Calculated results with some random noise added

[approximate HSE06] monoclinic HfO2, nearest-neighbour configuration of one O atom in an interstitial position and S occupying one O site (remark: S_O–O_i(+4) has rearranged away from the named sites; S_O–O_i(+2) has rearranged away from the named sites): distance of the +4/+2 level below the conduction band = 4.22 eV
[approximate HSE06] wurtzite GaN, complex of a V_Ga vacancy and a F_i interstitial (remark: v_Ga–F_i(-4) may not be converged; v_Ga–F_i can rearrange into a lower defect; F_i can rearrange into a lower defect): binding energy (positive if they attract) (Fermi level at the conduction band's bottom) = -0.42 eV